Machine-learning estimates for known or invented materials:

With ML-r2SCAN+rVV10 with HSE06 band edges, we obtain for F-43m InSb(110) on F-43m BeSe(100), fit 2 a barrier height for holes going from the film to the substrate of 1.23 eV.
With ML-r²SCAN, we obtain for ZrGe deposited on GaN(10-10) an areal energy density of the interface of 0.85 J/m².
With ML-r²SCAN, we obtain for tetragonal Cr2La [I4/mcm] a mean linear CTE at 300 K of 15.2 10⁻⁶/K.
With an ML model of the study of a defect (r2SCAN+rVV10, against HSE06's band edges), we obtain for Fe on Cu's site in Cu2InAlTe4 [I-4] (remark: further charges may be stable) a ΔEf of the defect at midgap under optimal growth conditions for its formation of 0.74 eV.
Calculations on monoclinic Ag2Bi5Zn2 [C2/m] with ML-r²SCAN yield a formation energy from the elements of 0.12 eV atom⁻¹.
With ML-r²SCAN, we obtain for a (21-30)-oriented hexagonal ZnAs surface [P6_3mc] a work function φ of 4.96 eV.
With ML-r²SCAN, we obtain for amorphous Mg0.73Sr0.23Si0.04O1.04 (remark: a learned potential made the glass) a ΔE_form of -2.80 eV atom⁻¹.
Calculations on Sc3Y deposited on SiO2 with ML-r²SCAN (remark: a learned potential made the glass) yield a rigid work of separation of 3.95 J/m².